Properties predicted by machine learning (not calculations):

At the ML-r2SCAN+rVV10 level, BiNa<sub>2</sub>SbSe<sub>4</sub> in P2/m shows a directionally averaged lattice thermal conductivity κ<sub>l</sub> at room temperature for a monoisotopic composition (Peierls–Boltzmann equation, r2SCAN) of 1.29 W/mK.

According to ML-DFT (r2SCAN), Cs<sub>2</sub>O<sub>3</sub>Se<sub>2</sub>Ti<sub>2</sub> in P-43m (temperature: 300) has a directionally averaged lattice thermal conductivity κ<sub>l</sub> at room temperature for a monoisotopic composition (Peierls–Boltzmann equation, r2SCAN) of 1.01 W/mK.

According to ML-DFT (r2SCAN), the yttrium chromium telluride Y<sub>3</sub>CrTe<sub>6</sub> in Pnnm (at 300 K) has an isotopically pure lattice thermal conductivity of 1.35 W/mK.

According to ML-DFT (r2SCAN), CuSiBiO5 in P21/c (temperature: 300) has a directionally averaged lattice thermal conductivity κ<sub>l</sub> at room temperature for a monoisotopic composition (Peierls–Boltzmann equation, r2SCAN) of 4.3 W/mK.

According to ML-DFT (r2SCAN), the barium gallium fluoride BaGaF<sub>5</sub> in C2/c (at 300 K) has an isotopically pure lattice thermal conductivity of 1.40 W/mK.

According to ML-DFT (r2SCAN), Ge<sub>4</sub>Li<sub>3</sub>MoRu<sub>4</sub>Ti<sub>3</sub> in Cm (temperature: 300) has a directionally averaged lattice thermal conductivity κ<sub>l</sub> at room temperature for a monoisotopic composition (Peierls–Boltzmann equation, r2SCAN) of 13.5 W/mK.

According to ML-DFT (r2SCAN), CrCuO<sub>6</sub>Se in P4<sub>2</sub>nm (at 300 K) has an isotopically pure lattice thermal conductivity of 18.0 W/mK.

At the ML-r2SCAN+rVV10 level, the molybdenum oxide MoO<sub>3</sub> in I2<sub>1</sub>2<sub>1</sub>2<sub>1</sub> (temperature: 300) shows a directionally averaged lattice thermal conductivity κ<sub>l</sub> at room temperature for a monoisotopic composition (Peierls–Boltzmann equation, r2SCAN) of 5.2 W/mK.

At the ML-r2SCAN+rVV10 level, B<sub>8</sub>Ga<sub>4</sub>N<sub>9</sub>P<sub>3</sub> in Pbcn shows a directionally averaged lattice thermal conductivity κ<sub>l</sub> at room temperature for a monoisotopic composition (Peierls–Boltzmann equation, r2SCAN) of 35 W/mK.

At the ML-r2SCAN+rVV10 level, K₂Sc₂USe₆ in C2/m (300 K) shows an isotopically pure lattice thermal conductivity of 2.25 W/mK.

According to ML-DFT (r2SCAN), Li4SnGe2S6 in C2 has a directionally averaged lattice thermal conductivity κ<sub>l</sub> at room temperature for a monoisotopic composition (Peierls–Boltzmann equation, r2SCAN) of 1.22 W/mK.

According to ML-DFT (r2SCAN), O<sub>8</sub>Se<sub>9</sub>Si<sub>6</sub>Y<sub>4</sub> in Fdd2 (at 300 K) has an isotopically pure lattice thermal conductivity of 0.98 W/mK.

According to ML-DFT (r2SCAN), the strontium thorium nitride SrThN<sub>2</sub> in R-3m has a directionally averaged lattice thermal conductivity κ<sub>l</sub> at room temperature for a monoisotopic composition (Peierls–Boltzmann equation, r2SCAN) of 5.9 W/mK.

At the ML-DFT (r2SCAN) level, HgTeO4 in C2/c (at 300 K) shows an isotopically pure lattice thermal conductivity of 6.0 W/mK.

At the ML-DFT (r2SCAN) level, IrO<sub>6</sub>SiSr in P312 (at 300 K) shows an isotopically pure lattice thermal conductivity of 7.0 W/mK.

At the ML-DFT (r2SCAN) level, Dy<sub>4</sub>In<sub>8</sub>Ir<sub>7</sub>Nb<sub>4</sub>Rh in I-4 (at 300 K) shows an isotopically pure lattice thermal conductivity of 3.4 W/mK.

At the ML-DFT (r2SCAN) level, BaZn2MgSi2O8 in P-3 (at 300 K) shows an isotopically pure lattice thermal conductivity of 3.6 W/mK.

At the ML-DFT (r2SCAN) level, NaLaO2 in I41/amd (temperature: 300) shows a directionally averaged lattice thermal conductivity κ<sub>l</sub> at room temperature for a monoisotopic composition (Peierls–Boltzmann equation, r2SCAN) of 3.8 W/mK.

According to ML-DFT (r2SCAN), Cs2NdNpBrO5 in P-1 has a directionally averaged lattice thermal conductivity κ<sub>l</sub> at room temperature for a monoisotopic composition (Peierls–Boltzmann equation, r2SCAN) of 1.37 W/mK.

At the ML-DFT (r2SCAN) level, I<sub>6</sub>O<sub>18</sub>PdRb<sub>2</sub> in R-3 (at 300 K) shows an isotopically pure lattice thermal conductivity of 1.25 W/mK.

According to ML-DFT (r2SCAN), Li2BON in Pmmn (at 300 K) has an isotopically pure lattice thermal conductivity of 12.1 W/mK.

According to ML-DFT (r2SCAN), the cesium chromium fluoride Cs<sub>2</sub>CrF<sub>6</sub> in I4/mmm (at 300 K) has an isotopically pure lattice thermal conductivity of 0.80 W/mK.

At the ML-DFT (r2SCAN) level, Li3AuS2 in Ibam shows a directionally averaged lattice thermal conductivity κ<sub>l</sub> at room temperature for a monoisotopic composition (Peierls–Boltzmann equation, r2SCAN) of 3.11 W/mK.

At the ML-r2SCAN+rVV10 level, AlNaSTe in Cc shows a directionally averaged lattice thermal conductivity κ<sub>l</sub> at room temperature for a monoisotopic composition (Peierls–Boltzmann equation, r2SCAN) of 1.39 W/mK.

At the ML-DFT (r2SCAN) level, the platinum titanium oxide PtTiO<sub>4</sub> in P2/c shows a directionally averaged lattice thermal conductivity κ<sub>l</sub> at room temperature for a monoisotopic composition (Peierls–Boltzmann equation, r2SCAN) of 16.0 W/mK.

At the ML-DFT (r2SCAN) level, Cu<sub>3</sub>Hf<sub>5</sub>In<sub>3</sub>Pt<sub>2</sub>Sn<sub>2</sub> in P1 shows a directionally averaged lattice thermal conductivity κ<sub>l</sub> at room temperature for a monoisotopic composition (Peierls–Boltzmann equation, r2SCAN) of 6.4 W/mK.

At the ML-r2SCAN+rVV10 level, OSb<sub>2</sub>Sr<sub>3</sub> in Pbam (at 300 K) shows an isotopically pure lattice thermal conductivity of 1.75 W/mK.

At the ML-r2SCAN+rVV10 level, the cesium ruthenium chloride Cs<sub>3</sub>Ru<sub>2</sub>Cl<sub>9</sub> in P6<sub>3</sub>/mmc (at 300 K) shows an isotopically pure lattice thermal conductivity of 0.72 W/mK.

At the ML-DFT (r2SCAN) level, AgAl<sub>2</sub>GaIn<sub>2</sub>Se<sub>8</sub> in P-42m shows a directionally averaged lattice thermal conductivity κ<sub>l</sub> at room temperature for a monoisotopic composition (Peierls–Boltzmann equation, r2SCAN) of 2.05 W/mK.

At the ML-r2SCAN+U level, LiYMo3O8 in P3m1 (at 300 K) shows an isotopically pure lattice thermal conductivity of 8.9 W/mK.

According to ML-DFT (r2SCAN), Sr2ZrSiO6 in Fm-3m has a directionally averaged lattice thermal conductivity κ<sub>l</sub> at room temperature for a monoisotopic composition (Peierls–Boltzmann equation, r2SCAN) of 8.9 W/mK.

At the ML-r2SCAN+rVV10 level, CsTbZnSe3 in Cmcm (at 300 K) shows an isotopically pure lattice thermal conductivity of 1.56 W/mK.